Rough figures, taken from calculations and perturbed at random

formula  symmetry  system  functional  remark  result
β-Si3N4  P6_3/m  phosphorus-hafnium pair (PSi–HfSi)  approximate DFT-HSE06  -  association energy for (Hf_{Si}-P_{Si})• from Hf_{Si}× + P_{Si}• (> 0 is attractive) 0.71 eV
2H-AlN  -  zinc-yttrium pair (ZnAl–YAl)  approximate DFT-HSE06  -  association energy for Fermi level at the valence band maximum (> 0 is attractive) 0.27 eV
4H-SiC  -  oxygen-boron pair (OC–BC)  approximate DFT-HSE06  -  association energy for Fermi level in the middle of the gap (> 0 is attractive) 1.02 eV
zircon (ZrSiO4)  -  fluorine-aluminum pair (FO–AlSi)  approximate DFT-HSE06  the host may rearrange around F_O(-1)  association energy for Fermi level at the host's own trapped electron's level (> 0 is attractive) -0.65 eV
β-Ga2O3  C2/m  Be on Ga's site next to Ge on Ga's site  approximate DFT-HSE06  -  association energy for (Be_{Ga}-Ge_{Ga})× from Be_{Ga}′ + Ge_{Ga}• (> 0 is attractive) 0.73 eV
diamond cubic Si  Fd-3m  As on Si's site next to Te on Si's site  approximate DFT-HSE06  -  association energy for neutral pair from neutral constituents (> 0 is attractive) 0.76 eV
o-HfO2  Pca2_1  yttrium-carbon pair (YHf–CO)  approximate DFT-HSE06  -  association energy for (C_{O}-Y_{Hf})′ from C_{O}× + Y_{Hf}′ (> 0 is attractive) -0.23 eV
argutite (GeO2)  -  arsenic-arsenic pair (AsGe–AsGe)  approximate DFT-HSE06  -  association energy for (As_{Ge}-As_{Ge})•• from As_{Ge}• + As_{Ge}• (> 0 is attractive) -0.36 eV